Machine-learning estimates for materials that may not exist.

[ML-r²SCAN+U] CuAl₂O₄ (space group I4₁/amd): shear modulus of elasticity = 94 GPa
[ML-r²SCAN+rVV10] LiTlSn (space group F4̄3m): predicted band-gap energy = 0.0 eV
[ML-r²SCAN with HSE06's shift] amorphous 71HfO₂·18.1Sc₂O₃·11La₂O₃ (remark: a learned potential made the glass; this method failed a lab check): predicted Tauc gap = 5.5 eV
[ML-r²SCAN] Sr₉ZrAl₉GaGe₇ (space group Cmcm): room-temperature resistivity = 87 μΩ·cm
[ML-r²SCAN] Tb₃ReB₇(011) surface (space group Cmcm): surface energy σ = 2.1 J/m2
[ML-r²SCAN+U] FePaO₄ (space group I4₁md): K0 = 187 GPa
[ML-r²SCAN+rVV10] Ag₃YI₆ (space group P2₁/c): effective mass of a hole (m*h) = 1.4 m0
[ML-HSE] Bi₂AsS₂ (space group C2/m), S-site F (remark: further charges may be stable): E(+/0) - E_VBM = 0.6 eV